{"compound": "Ca2NiCu3Sn4", "space_group": "P-4m2", "method": "ML-r²SCAN", "energy of the lowest plasmon mode [eV]": 13.0}
{"compound": "YMg3Pd2", "space_group": "Immm", "method": "ML-r²SCAN", "energy of the lowest plasmon mode [eV]": 10.4}
{"compound": "Zn4InSn2Sb", "space_group": "I4/mmm", "method": "ML-r²SCAN+rVV10", "energy of the lowest plasmon mode [eV]": 12.8}
{"compound": "WPd12Ga3", "space_group": "P2/m", "method": "ML-r²SCAN", "energy of the lowest plasmon mode [eV]": 17.4}
{"compound": "MgZn3Pt", "space_group": "P21/m", "method": "ML-r²SCAN", "energy of the lowest plasmon mode [eV]": 13.0}
{"compound": "Y2Rh3CuGe4", "space_group": "P-4m2", "method": "ML-r²SCAN", "energy of the lowest plasmon mode [eV]": 16.8}
{"compound": "Mg8CuAu2", "space_group": "Immm", "method": "ML-r²SCAN", "energy of the lowest plasmon mode [eV]": 10.9}
{"compound": "Ta4Nb4Ru", "space_group": "P321", "method": "ML-r²SCAN", "energy of the lowest plasmon mode [eV]": 17.7}
{"compound": "Y3P2Te", "space_group": "P-3m1", "method": "ML-r²SCAN", "energy of the lowest plasmon mode [eV]": 6.7}
{"compound": "Ca2MgSi6", "space_group": "Amm2", "method": "ML-r²SCAN", "energy of the lowest plasmon mode [eV]": 15.0}
{"compound": "Y3MgSc2GaPt2", "space_group": "P-62m", "method": "ML-r²SCAN", "energy of the lowest plasmon mode [eV]": 12.9}
{"compound": "PbTa2S4", "space_group": "R32", "method": "ML-r²SCAN+rVV10", "energy of the lowest plasmon mode [eV]": 16.3}
{"compound": "Ag3Se2", "space_group": "P-42_1m", "method": "ML-r²SCAN", "energy of the lowest plasmon mode [eV]": 10.0}
{"compound": "MgPd8Al2", "space_group": "Immm", "method": "ML-r²SCAN", "energy of the lowest plasmon mode [eV]": 13.7}
{"compound": "CaAc3Zr2Sb6", "space_group": "C2/m", "method": "ML-r²SCAN", "energy of the lowest plasmon mode [eV]": 13.1}
{"compound": "Sc4AgAl3", "space_group": "I4/mmm", "method": "ML-r²SCAN", "energy of the lowest plasmon mode [eV]": 13.6}
{"compound": "FeCoPdIn", "space_group": "F-43m", "method": "ML-r²SCAN", "energy of the lowest plasmon mode [eV]": 12.4}
{"compound": "Ga2AlSbTe6", "space_group": "R-3m", "method": "ML-r²SCAN+rVV10", "energy of the lowest plasmon mode [eV]": 15.7}
{"compound": "HfZrPd2Ag2Mg2", "space_group": "P4/mmm", "method": "ML-r²SCAN", "energy of the lowest plasmon mode [eV]": 12.0}
{"compound": "Sr4SiAg2Bi", "space_group": "Amm2", "method": "ML-r²SCAN", "energy of the lowest plasmon mode [eV]": 10.2}
{"compound": "SrAg3In6", "space_group": "P21/m", "method": "ML-r²SCAN", "energy of the lowest plasmon mode [eV]": 10.7}
{"compound": "La12Mg4Co3Ni8Ge", "space_group": "P3m1", "method": "ML-r²SCAN", "energy of the lowest plasmon mode [eV]": 11.5}
{"compound": "Sr3InS", "space_group": "C2/m", "method": "ML-r²SCAN+rVV10", "energy of the lowest plasmon mode [eV]": 9.4}
{"compound": "Mg8PtIn2", "space_group": "Immm", "method": "ML-r²SCAN", "energy of the lowest plasmon mode [eV]": 11.6}
{"compound": "Y2Ag2BSi", "space_group": "P-6m2", "method": "ML-r²SCAN", "energy of the lowest plasmon mode [eV]": 13.1}
{"compound": "Mo2I3B6", "space_group": "Cmmm", "method": "ML-r²SCAN", "energy of the lowest plasmon mode [eV]": 11.5}
{"compound": "Sr2Pd6Al", "space_group": "P-1", "method": "ML-r²SCAN", "energy of the lowest plasmon mode [eV]": 8.7}
{"compound": "EuIn4", "space_group": "I4/mmm", "method": "ML-r²SCAN", "energy of the lowest plasmon mode [eV]": 11.2}
{"compound": "Y3MgPd9Au3", "space_group": "I-43m", "method": "ML-r²SCAN", "energy of the lowest plasmon mode [eV]": 9.4}
{"compound": "LaNi2Ag", "space_group": "Pmma", "method": "ML-r²SCAN", "energy of the lowest plasmon mode [eV]": 10.8}
{"compound": "NaTlCu8Se6", "space_group": "P4/mmm", "method": "ML-r²SCAN", "energy of the lowest plasmon mode [eV]": 10.0}
{"compound": "MnNi3AsSe", "space_group": "P6_3/mmc", "method": "ML-r²SCAN", "energy of the lowest plasmon mode [eV]": 19.1}